Mn3GaInS8 (R3m, No. 160) was studied in ML-DFT-r2SCAN, where its K/μ equals 2.33.
Ni4Zn3Al (Fmmm, No. 69) was studied in ML-DFT-r2SCAN, where its CIE 1976 lightness equals 78.8.
Within ML-DFT-r2SCAN, Nb2AlGaGe2 (Fdd2, No. 43) is found to have a cell volume per atom of 16.0 Å³/atom.
Tl2BeSnTe4 (I-42m) was studied in ML-DFT-r2SCAN, where its abs(d_h) equals 0.52 pC/N.
Within ML-DFT-r2SCAN, Sr2LaMg25Al3 (I41md) (remark: probably metallic, and in good metals electrons carry most of the heat) is found to have a minimum phonon thermal conductivity of 0.86 W m-1 K-1.
Within ML-r²SCAN + spin-orbit coupling, Na3Th(PO4)(P2O7) (P-1, No. 2) is found to have a valence-band linear Rashba/Dresselhaus spin-splitting coefficient of 0.0000 eV Å.
HfZrPtIn (P4mm, No. 99) was studied in ML-DFT-r2SCAN, where its imaginary part of the interband dielectric function at 1.25 eV equals 26.4.
Within ML-DFT-r2SCAN, YPt3Zn2 (P6/mmm, No. 191) is found to have an imaginary part of the interband dielectric function at 1.25 eV of 24.0.